Estimates for ideal, clean interfaces

estimated r²SCAN+rVV10 predicts that P213 PtAl(110) on P63/mcm Zr5Si3(10-10) has a work of separation per unit area of 3.95 J/m².
estimated r²SCAN+rVV10 gives the La(111) (Fm-3m)/BN(0001) (P6<sub>3</sub>/mmc) interface (remark: this method failed a lab check: work of separation) a work of separation per unit area of 0.39 J/m².